Machine-learning estimates, not calculations

## SiC (space group P63mc), Bi(C) diffusing via V(C) in charge state +2, 4H
ML-predicted r2SCAN results
migration enthalpy: 6.56 eV